ML estimates for materials that may not exist (not first-principles results):

GeS2 [I-42d], interstitial Br by ML-r2SCAN, against HSE06's band edges → deepest defect level measured from the nearest band edge 1.42 eV
Sr2Y2TaCu3Se9 [Cm] by ML-r2SCAN → largest longitudinal component of the piezoelectric stress tensor in any direction 0.44 C/m2
ZnV$_{8}$ [I4/mmm] by ML-r2SCAN → daylight transmittance of a 10 nm film 20.5 %
PuSrO$_{4}$ [C2/m] by ML-r2SCAN → phonon free energy F$_{ph}$(1000 K) -251 meV per atom
PrSi$_{6}$Ga$_{6}$ [Immm] by ML-r2SCAN → E$_{coh}$ with spin-orbit coupling 3.78 eV atom⁻¹
ScInZn [P2$_{1}$/m] by ML-r2SCAN → minimum unscreened ħω_p over polarizations 3.03 eV
double perovskite RuHoSr$_{2}$O$_{6}$ by ML-r2SCAN shifted to the HSE06 gap → refractive index in the long-wavelength limit 2.21
Si$_{0.67}$Li$_{0.23}$Al$_{0.1}$O$_{1.6}$ glass by ML-r2SCAN+rVV10 (remark: a learned potential made the glass) → cation coordination number (mean) 3.93